ML-r²SCAN gives rhombohedral Sr-Mg-Al-Hf compound SrMg2Al2Hf2 in R-3m, no. 166 a predicted band-gap energy of 0.00 eV.
ML-r2SCAN+rVV10 gives a-In2O3-SnO2-Al2O3 (36.7 mol% In2O3 and 19.5 mol% Al2O3, balance SnO2) (remark: a learned potential made the glass) a Young modulus of 122 GPa.
ML-r2SCAN+U predicts that the (11-20) surface of Cs6FeCuMo12O42 in R-3m (from the bulk band edges) has an ionization potential of 7.71 eV.
ML-r²SCAN predicts that a-Sc2O3-SiO2-MgO (27.4 mol% Sc2O3 and 19.1 mol% MgO, balance SiO2) (remark: a learned potential made the glass) has a predicted Eg (with band tails) of 4.26 eV.
ML-r2SCAN+U+rVV10 gives a (100)-oriented orthorhombic ZnOHCl surface in Pnma, no. 62 (from the bulk band edges) an ionization potential of 7.56 eV.
ML-r2SCAN+rVV10 gives trigonal Na-Am-Bi compound Na3AmBi2 in P-3m1, no. 164 an ωp of 1.23 eV.
ML-r2SCAN+rVV10 predicts that amorphous Ge48Si25Se27 (remark: a learned potential made the glass) has a Young modulus of 64 GPa.
ML-r²SCAN gives ZnO(10-10) with a Co3B overlayer an interfacial energy of 2.17 J/m^2.
ML-r²SCAN predicts that monoclinic RbK4H5 (rubidium potassium hydride) in C2/m, no. 12 has an electron effective mass m* of 0.61 m_e.
ML-r²SCAN predicts that rhombohedral Sr6BiAlB6O18 in R-3, no. 148 has a high-frequency dielectric constant ε∞ (r2SCAN) of 3.21.
an ML model of a learned potential gives a-Si0.47Ta0.28Y0.25O1.23N0.53 a ρ of 5.06 g/cm^3.
ML-HSE06 predicts that rhombohedral LaYGa2O6 (lanthanum yttrium gallium oxide) in R3, no. 146 has a predicted band-gap energy of 5.38 eV.
ML-r2SCAN+rVV10 predicts that a-S53Sb26Ge21 (remark: a learned potential made the glass) has a formation energy of -0.18 eV atom⁻¹.
ML-r2SCAN+rVV10 with HSE06 band edges gives the fcc Au(110)/orthorhombic CoAsS(010) interface (remark: this method failed a lab check) a Schottky barrier height for electrons of 0.82 eV.
ML-r2SCAN+rVV10 gives Ca3MgTe4 in P4/mmm a formation energy per atom of -1.66 eV atom⁻¹.
ML-r²SCAN predicts that tetragonal Ga2Ni7TeIr4W8 in P4/mmm, no. 123 has a predicted band-gap energy of 0.00 eV.
ML-r²SCAN predicts that triclinic In2Si3As2Se7 in P1, no. 1 has an electron effective mass m* of 0.61 m_e.
ML-r2SCAN+rVV10 gives orthorhombic Sr2Al3Sb3 (strontium aluminum antimonide) in Pmmm, no. 47 an ωp of 4.20 eV.
ML-HSE06 + spin-orbit coupling predicts that the Si0.09375Ge0.8125Sn0.09375/Ge0.28125Si0.71875 heterojunction, strained to Si0.75Ge0.25 (001) (remark: this method failed a lab check) has a conduction band step from Si0.09375Ge0.8125Sn0.09375 to Si0.71875Ge0.28125 of -0.21 eV.
ML-r2SCAN+rVV10 with HSE06 band edges predicts that an As dopant on a Sb site (As_Sb) in orthorhombic SiSb2 in Pbam, no. 55 (remark: further charges may be stable) has a (−1/0) defect level above the top of the valence band of 1.08 eV.
ML-HSE06 predicts that amorphous Si51Ti37Mg12 oxide (remark: a learned potential made the glass) has a predicted Eg (with band tails) of 4.38 eV.
ML-r2SCAN+rVV10 predicts that the Li3PO4(110) (lithiophosphate type)–La(111) interface (remark: this method failed a lab check) has a work of separation W_sep of 0.66 J/m^2.
ML-HSE06 + spin-orbit coupling gives the Ga0.8125In0.1875N/Al0.75In0.25N heterojunction, strained to ZnO (0001) (remark: this method failed a lab check) a valence band step from In0.25Al0.75N to In0.1875Ga0.8125N of 0.35 eV.
ML-r2SCAN+U, with HSE06's ε∞ predicts that rhombohedral MgNiO2 (magnesium nickel oxide) in R-3m, no. 166 has an ε(0) of 10.2.
ML-HSE06 predicts that a Cl dopant on an O site (Cl_O) in monoclinic MgCaO2 (magnesium calcium oxide) in Cm, no. 8 (remark: further charges may be stable) has a (0/+1) defect level above the top of the valence band of 5.24 eV.
ML-r²SCAN gives monoclinic CaO2C2N2 in C2/c, no. 15 (temp. 300 K) an isotopically pure lattice thermal conductivity of 2.15 W m⁻¹ K⁻¹.
ML-r2SCAN+rVV10 with HSE06 band edges predicts that P6322 BaAl2O4(0001) on P63/mmc MoTe2(0001) has a valence band step from MoTe2 to BaAl2O4 of -1.54 eV.
ML-HSE06 predicts that monoclinic Na5PuO5 (sodium plutonium oxide) in P2_1, no. 4 has an ε∞ of 3.04.
ML-PBEsol gives monoclinic MoO8P2 in P2_1/c, no. 14 (remark: without LO-TO splitting) a highest optical phonon frequency at Γ of 1297 cm^-1.
ML-r²SCAN predicts that monoclinic GdCN2I in P2_1/m, no. 11 has an electron effective mass m* of 10.6 m_e.
ML-r²SCAN gives a (013)-oriented orthorhombic Y2Al3GePdPt8 surface in Amm2, no. 38 a surface energy per unit area of 1.61 J/m^2.
ML-r2SCAN with hybrid band edges predicts that an a-Pr0.8Be0.2O0.85N0.37 gate dielectric on GaN (remark: a learned potential made the glass; this method failed a lab check; 4f levels left out) has a conduction band discontinuity (Pr0.8Be0.2O0.85N0.37 minus GaN) of 0.66 eV.